Q: What does ML-r²SCAN+rVV10 give for amorphous Hf₀.₄₉Al₀.₂₆Sr₀.₂₅O₁.₆₂ (remark: a learned potential made the glass)?
A: The gravimetric density is 6.66 g/cm^3.

Q: What does ML-DFT (r2SCAN) give for the Cu_Pd–Pd_Cu double antisite in Cu5 Pd6 Sn1 (space group Cmmm) (charge: 0)?
A: The total energy change on exchanging the positions of two nearby atoms is 0.16 eV.

Q: What does ML-hybrid DFT (HSE06) give for amorphous Si50Y31Al19 oxide (remark: a learned potential made the glass)?
A: The estimated Eg (with band tails) is 5.74 eV.

Task: estimate the ML-hybrid DFT (HSE06) result for Ca1 Cs1 O9 P3 (space group P1).
Answer: estimated band gap 7.30 eV

Q: What does ML-r²SCAN+rVV10 give for the osmium(101̄0)–ML MoSi₂N₄ interface?
A: The unrelaxed work of separation W_sep is 0.54 J m⁻².

Q: What does ML-r²SCAN+rVV10 give for R-3m MoB2(01-12) on I-42m Zr3GeO8(103) (remark: this method failed a lab check)?
A: The ideal work of separation is 2.43 J m⁻².

Q: What does ML-r²SCAN+U give for Mn3 O8 Ti2 (space group P6₃mc)?
A: The estimated band gap is 0.89 eV.

Task: estimate the ML-r²SCAN+rVV10 result for a tantalum oxynitride (111)/strontium molybdate (001) junction, coincidence cell 2 (remark: this method failed a lab check).
Answer: ideal work of separation 1.49 J m⁻²

Q: What does an ML model of the study of a defect (r²SCAN+rVV10, against HSE06's band edges) give for a hydrogen interstitial in Bi2 Se1 Te2 (space group R3̄m) (remark: further charges may be stable)?
A: The ΔEf of the defect at midgap under optimal growth conditions for its formation is 1.51 eV.

Task: estimate the ML-r²SCAN+rVV10 result for Ag1 Bi1 Mn2 Sb1 (space group Pmmn).
Answer: ωp 3.18 eV

Task: estimate the ML-r²SCAN with HSE06's shift result for amorphous Fe80B20 oxide (remark: a learned potential made the glass; this method failed a lab check).
Answer: estimated Tauc bandgap Eg 3.92 eV

Task: estimate the ML-DFT (r2SCAN) result for Cu1 Ir1 Li6 O6 (space group R3̄m).
Answer: mh* 3.5 m₀

Q: What does ML-r²SCAN+rVV10 give for Br3 Ca1 H3 S1 (space group Cm)?
A: The mh* is 2.77 m₀.

Task: estimate the ML-r²SCAN+rVV10 with HSE06 band edges result for TiAlN₂(001) [rock salt (100)] on OsAl₂(001) (remark: this method failed a lab check).
Answer: electron injection barrier 0.34 eV

Task: estimate the ML-DFT (r2SCAN) result for a ScIn₃/zinc oxide (0001) Schottky junction.
Answer: interfacial energy -2.97 J m⁻²

Task: estimate the ML-r²SCAN+rVV10 result for the (100) face of N3 O1 Sc6 Sr1 Y7 (space group P2/m).
Answer: surface energy σ 0.90 J m⁻²

Task: estimate the ML-r²SCAN with HSE06 band edges result for a VIr₃/silicon(111) Schottky junction, with interfacial Cl (remark: this method failed a lab check).
Answer: electron injection barrier 0.64 eV

Q: What does an ML model of a dielectric-dependent hybrid+SOC give for β-Al0.25In0.25Ga1.5O3/β-AlGaO3 on β-In0.25Ga1.75O3(010) (remark: this method failed a lab check)?
A: The conduction-band edge of β-AlGaO₃ above that of β-Al₀.₂₅In₀.₂₅Ga₁.₅O₃ is 1.00 eV.

Q: What does ML-r²SCAN with HSE06 band edges give for a vanadium nitride/gallium nitride (0001) Schottky junction (remark: this method failed a lab check)?
A: The electron injection barrier is 1.01 eV.

Q: What does ML-r²SCAN+rVV10 give for the graphite–ML indium monoselenide interface?
A: The unrelaxed work of separation W_sep is 0.26 J m⁻².

Q: What does ML-DFT (r2SCAN) give for Al1 As2 Li1 Si1 (space group Cmce)?
A: The orientation-averaged linear expansion coefficient α(300 K) is 11.8 10⁻⁶/K.

Task: estimate the ML-r²SCAN+rVV10 with HSE06 band edges result for Ir(111) on YAlO3(100) (orthorhombic perovskite structure).
Answer: electron injection barrier 3.83 eV

Task: estimate the ML-r²SCAN+rVV10 result for the (100) face of C1 Sc3 Th1 (space group Pm3̄m).
Answer: surface energy σ 1.28 J m⁻²

Q: What does ML-r²SCAN with HSE06 band edges give for a strontium monosilicide/F-terminated diamond(111) Schottky junction (remark: this method failed a lab check)?
A: The electron injection barrier is 0.36 eV.

Q: What does ML-r²SCAN and r²SCAN+rVV10 give for CsY3Hf2O9 (space group R-3m)?
A: The low-frequency dielectric constant is 14.9.

Q: What does ML-r²SCAN with hybrid band edges give for the SiGe/Hf₀.₅Pr₀.₅O₁.₅N₀.₁₇ interface (remark: a learned potential made the glass; this method failed a lab check; 4f levels left out)?
A: The conduction band discontinuity (Hf₀.₅Pr₀.₅O₁.₅N₀.₁₇ relative to SiGe) is 1.99 eV.

Task: estimate the ML-r²SCAN+rVV10 result for Cl12 Ge2 N3 P1 Tl2 (space group Cmcm).
Answer: effective mass of electrons 1.99 m₀

Q: What does ML-r²SCAN+rVV10 give for the (001) face of Ge2 Rh1 Y1 (space group P4/nmm)?
A: The surface energy σ is 1.42 J m⁻².

Task: estimate the ML-r²SCAN+rVV10 result for Pb1 Se2 (space group P4̄m2) (temperature: 300).
Answer: κL (avg., isotopically pure, 300 K, r2SCAN-BTE) 0.91 W/(m·K)

Task: estimate the ML-DFT (r2SCAN) result for amorphous Si70N30 at 2.448 g/cm³ (remark: a learned potential made the glass).
Answer: static relative permittivity εr 13.8

Q: What does an ML model of a learned potential give for amorphous S₀.₇₆Te₀.₁₉Sb₀.₀₅?
A: The specific mass is 3.20 g/cm^3.

Q: What does ML-RPBE give for the (110) surface of SnFe9Si4 (space group I4/mcm)?
A: The E_ads(H) from RPBE is -0.48 eV.